ML-HSE06 gives the (011) surface of Li₂BeSiSe₄ (No. 7) (from the bulk band edges) an ionization potential of 6.42 eV.
ML-r2SCAN+U+rVV10 predicts that the (001) surface of Li₂UBr₆ (No. 12) (from the bulk band edges) has an ionization potential of 6.77 eV.
ML-HSE06 gives the (001) surface of Ba2ZnF6 (Cmce) (from the bulk band edges) an ionization potential of 8.52 eV.
ML-HSE06 predicts that the (10-10) surface of Rb₃Os₂Br₉ (No. 194) (from the bulk band edges) has an ionization potential of 5.34 eV.
ML-HSE06 predicts that the (101) surface of scheelite-type CaZnF₄ (from the bulk band edges) has an ionization potential of 9.24 eV.
ML-r2SCAN gives the (011) surface of MgAu₂F₈ (No. 14) (from the bulk band edges) an ionization potential of 9.76 eV.
ML-HSE06 gives the (100) surface of Mg₄P₆N₁₂Se (No. 217) (from the bulk band edges) an ionization potential of 6.91 eV.
ML-r2SCAN+U gives the (211) surface of KMnCl₃ (No. 221) (from the bulk band edges) an ionization potential of 7.42 eV.